Output of a DFT surrogate for known or invented materials.

| Compound | Symmetry | Case | Method | Electron work function [eV] |
|---|---|---|---|---|
| LaCu₅AgGe₄Rh₅ | No. 71 | (0 1 1) facet | ML-r²SCAN | 4.07 |